ML estimates for known or invented materials

When BaLa2CoS5 (I4/mcm) is calculated with ML-r²SCAN, the ΔE to next VB (same spin) is 0.02 eV.

When C9H15CuFO7P2 (Cc, #9) is calculated with ML-r2SCAN+rVV10, the ΔE to next VB (same spin) is 0.01 eV.

When IrRu17O24 (Imm2, #44) is calculated with ML-r2SCAN+U, the ΔE to next VB (same spin) is 0.01 eV.

We ran ML-r2SCAN+U on Li5Ni2C2O14P2 (Pm, #6) and found that its ΔE to next VB (same spin) is 0.09 eV.

When YCrMoO6 (P-6m2) is calculated with ML-r2SCAN+U, the ΔE to next VB (same spin) is 0.01 eV.

We ran ML-r2SCAN+U+rVV10 on Mn2Sr2BaCl12 (P1, #1) and found that its ΔE to next VB (same spin) is 0.09 eV.

When Mo2MnTa2S2O18 (Pnma, #62) is calculated with ML-r2SCAN+U, the ΔE to next VB (same spin) is 0.00 eV.

When VCr2AsO6 (R3, #146) is calculated with ML-r2SCAN+U, the ΔE to next VB (same spin) is 0.01 eV.

When Ag5CeCa2S6 (C2/m, #12) is calculated with ML-r²SCAN, the ΔE to next VB (same spin) is 1.08 eV.

When Mn4Ce8Ba4Te5Se15 (P4/mmm, #123) is calculated with ML-r²SCAN, the ΔE to next VB (same spin) is 0.00 eV.

When ScLu3(VO4)4 (Cm) is calculated with ML-r²SCAN, the ΔE to next VB (same spin) is 0.04 eV.

When MoGaV2Sr2O8 (P3, #143) is calculated with ML-r2SCAN+U, the ΔE to next VB (same spin) is 0.02 eV.

We ran ML-r²SCAN on Sr3IrO6 (R-3) and found that its ΔE to next VB (same spin) is 0.02 eV.

When Zr2MnS6 (P-3m1, #164) is calculated with ML-r2SCAN+rVV10, the ΔE to next VB (same spin) is 0.01 eV.

When CuKCsBr4 (Cmme, #67) is calculated with ML-r2SCAN+rVV10, the ΔE to next VB (same spin) is 0.08 eV.

We ran ML-r2SCAN+rVV10 on OsCs2Br4F2 (I4/mmm, #139) and found that its ΔE to next VB (same spin) is 0.53 eV.

When TiVAlO6 (P-31c, #163) is calculated with ML-r2SCAN+U, the ΔE to next VB (same spin) is 0.02 eV.

We ran ML-r²SCAN on Na5V6Co3WO20 (P-3m1) and found that its ΔE to next VB (same spin) is 0.01 eV.

When BaAgPuSe3 (Cmcm) is calculated with ML-r2SCAN+rVV10, the ΔE to next VB (same spin) is 0.04 eV.

We ran ML-r2SCAN+U on Mo15Ca8SbO32 (C2, #5) and found that its ΔE to next VB (same spin) is 0.02 eV.

When NpPaK2P4 (P2/m, #10) is calculated with ML-r²SCAN, the ΔE to next VB (same spin) is 0.11 eV.

We ran ML-r2SCAN+U on NiCuSrCl6 (C2, #5) and found that its ΔE to next VB (same spin) is 0.12 eV.

When U2VFeLi4O12 (P1, #1) is calculated with ML-r2SCAN+U, the ΔE to next VB (same spin) is 0.10 eV.

We ran ML-r²SCAN on Cr2GdCsO8 (P-3m1, #164) and found that its ΔE to next VB (same spin) is 0.00 eV.